Estimated by a model fitted to DFT

wurtzite beryllium monoxide [P63mc], Ta_{Be}-N_{O} associate by ML-HSE06 (remark: shallow levels aren't counted) => transition level below conduction band (+1/0) 4.37 eV
quartz (silicon(IV) oxide) [P3221], B_{Si}-Ag_{Si} associate by ML-predicted HSE06 (remark: shallow levels aren't counted) => transition level below conduction band (-2/-3) 3.47 eV
monoclinic HfO2 [P21/c], Mg on Hf's site next to interstitial Ni by surrogate HSE06 (remark: shallow levels aren't counted) => transition level below conduction band (-1/-2) 1.79 eV
sapphire (aluminum(III) oxide), Na_{i}-Re_{Al} associate by ML-HSE06 (remark: shallow levels aren't counted) => transition level below conduction band (-2/-3) 0.22 eV
m-zirconium(IV) oxide, C_{i}-La_{Zr} associate by ML-estimated HSE06 (remark: shallow levels aren't counted) => transition level below conduction band (+3/0) 2.24 eV
tetragonal strontium titanium trioxide, Li_{Ti}-C_{Sr} associate by ML-estimated HSE06 (remark: shallow levels aren't counted) => transition level below conduction band (+1/-1) 2.37 eV
4H-SiC [P63mc], Sn on Si's site next to interstitial O by surrogate HSE06 (remark: shallow levels aren't counted) => transition level below conduction band (+1/0) 2.75 eV
HfZrO4 [Pc], P on O's site next to Ti on Hf's site, an ordered alloy by ML-HSE06 (remark: shallow levels aren't counted) => transition level below conduction band (-2/-3) 0.28 eV